Machine-learning estimates, not calculations

{"compound": "Cmcm HfSi2(010) on P63/mmc Mg(10-10)", "method": "ML-predicted r²SCAN+rVV10", "work per unit area to separate the interface into two free surfaces [J m⁻²]": 2.2}
{"compound": "Cr2AlC(0001) (P6_3/mmc) on a MoN(11-20) (P6_3mc) substrate", "method": "ML-predicted r²SCAN+rVV10", "work per unit area to separate the interface into two free surfaces [J m⁻²]": 4.7}
{"compound": "YScO3(100) (Pnma) on a ZrGeTe4(010) (Cmc2_1) substrate", "method": "ML-predicted r²SCAN+rVV10", "work per unit area to separate the interface into two free surfaces [J m⁻²]": 0.4}
{"compound": "Ba2ZrO4(001) (I4/mmm) on a TlSe(211) (I4/mcm) substrate", "method": "ML-predicted r²SCAN+rVV10", "work per unit area to separate the interface into two free surfaces [J m⁻²]": 0.5}
{"compound": "Cu3Al(001) (Pmmn) on a FeP2(010) (Pnnm) substrate", "method": "ML-predicted r²SCAN+rVV10", "remark": "this method failed a lab check: work of separation", "work per unit area to separate the interface into two free surfaces [J m⁻²]": 2.3}
{"compound": "V(110) in contact with AlN(10−10)", "method": "ML-predicted r²SCAN+rVV10", "remark": "this method failed its lab check", "reversible work per unit area to separate the interface into two free surfaces [J m⁻²]": 3.1}
{"compound": "HoHg(100) (Pm-3m) on an YB12(110) (Fm-3m) substrate", "method": "ML-predicted r²SCAN+rVV10", "work per unit area to separate the interface into two free surfaces [J m⁻²]": 3.8}
{"compound": "In(101) (I4/mmm) on a NdMg2(111) (Fd-3m) substrate", "method": "ML-predicted r²SCAN+rVV10", "work per unit area to separate the interface into two free surfaces [J m⁻²]": 1.9}
{"compound": "Fddd TiGe2(010) on R-3m NaHF2(01-12)", "method": "ML-predicted r²SCAN+rVV10", "remark": "this method failed a lab check: work of separation", "work per unit area to separate the interface into two free surfaces [J m⁻²]": 0.4}
{"compound": "Pm-3n Mo3Si(100) on P4/nmm LiOH(001)", "method": "ML-predicted r²SCAN+rVV10", "remark": "this method failed a lab check: work of separation", "work per unit area to separate the interface into two free surfaces [J m⁻²]": 0.9}
{"compound": "Fm-3m Co2FeGa(111) on Im-3m Cr(110)", "method": "ML-predicted r²SCAN+rVV10", "work per unit area to separate the interface into two free surfaces [J m⁻²]": 4.8}
{"compound": "Pd(100) (Fm-3m) on a LaInO3(100) (Pnma) substrate", "method": "ML-predicted r²SCAN+rVV10", "remark": "this method failed a lab check: work of separation", "work per unit area to separate the interface into two free surfaces [J m⁻²]": 1.7}
{"compound": "ZrSi2(010) (Cmcm) on a CaWO4(001) (I4_1/a) substrate", "method": "ML-predicted r²SCAN+rVV10", "remark": "this method failed a lab check: work of separation", "work per unit area to separate the interface into two free surfaces [J m⁻²]": 1.8}
{"compound": "Ca3SnO(110) (Pm-3m) on a KBr(110) (Fm-3m) substrate", "method": "ML-predicted r²SCAN+rVV10", "work per unit area to separate the interface into two free surfaces [J m⁻²]": 0.7}
{"compound": "LaCuO2(01-12) (R-3m) on an OsP2(001) (Pnnm) substrate", "method": "ML-predicted r²SCAN+rVV10", "work per unit area to separate the interface into two free surfaces [J m⁻²]": 1.4}
{"compound": "RbTmS2(0001) (R-3m) on a Sr4As2O(110) (I4/mmm) substrate", "method": "ML-predicted r²SCAN+rVV10", "work per unit area to separate the interface into two free surfaces [J m⁻²]": 0.7}